Approximate values from a learned model (not calculations).

Calculations on the (010) surface plane of SrCaZnGa (space group Amm2) with ML-RPBE yield an adsorption energy of OH by RPBE of -1.81 eV.